Wherever a method is named below, the value is a machine-learned estimate of what it would give, not a calculation or measurement. Some random noise has been added.

Note that the ML-r2SCAN interface segregation energy (lowest-energy interface site minus semiconductor bulk site) for Ga on a host lattice site at the Ge(110) face beneath a layer of RhSi (remark: an idealized interface) is -0.70 eV.
With ML-r2SCAN, the relaxed separation work for the Au(111)/B-ended rhenium diboride-type ReB2(0001) interface after the addition of 11.8 atoms/nm² of Cl (remark: not checked against measurements) is 0.55 J/m².
For reference, the ML-HSE06 pair dissociation energy (energy needed to split the neutral pair into isolated neutral defects) for a defect pair in SiGe, ordered as zinc blende (the real alloy is random) with the Cu-on-Si substitution next to N at a site normally held by Si is about 0.7 eV.
For reference, the ML-HSE06 pairwise binding energy for Ge substituting for Zn paired with an interstitial Al atom at nearest-neighbour distance in crystalline InGaZnO4, with Ga and Zn ordered in rows (remark: all defects neutral) is -0.47 eV.
Entry for a complex of In occupying one Ti site and P substituting for O at nearest-neighbour separation in rutile TiO2: ML-HSE06 complex binding energy (sum of the two neutral formation energies minus that of the neutral pair) = about 2.7 eV.
The entry for substitutional Al on the Si site as a nearest neighbour of one Ta atom in an interstitial position in SiGe, ordered as zinc blende (the real alloy is random) records the ML-HSE06 neutral-pair binding energy (positive when the pair is more stable than its separate neutral parts) as 1.6 eV.
For interstitial Al at an interface site in the MoSi2 (MoSi2 type)/Ge(111) stack (remark: an idealized interface), we find the ML-r2SCAN best-site segregation energy (interface minus semiconductor interior) to be about -2.73 eV.
Estimated energy of segregation (dopant at the optimal interface site minus dopant in the semiconductor) for an interstitial Cr atom at the interface of Si(110) with an overlayer of TiPt3 (remark: an idealized interface) (ML-r2SCAN): -1.72 eV.
The ML-HSE06 neutral-pair binding energy for the La-on-Ga substitution as a nearest neighbour of the Bi-on-Ga substitution in GaP is 1.07 eV.
The ML-HSE06 number for the trap binding energy (last interstitial only, all species neutral, positive if trapped) of a monovacancy with two N substituted in its first shell in germanium after capturing the Ni interstitial is 2.54 eV.
Next is the In(101)/La-ended La2SiO5(010) (X1 oxyorthosilicate structure) interface with Mg at a coverage of 0.92 ML (remark: not checked against measurements), where ML-r2SCAN puts the interfacial work of separation (both surfaces relaxed, impurity retained by the one that binds it more strongly) at 1.0 J/m².
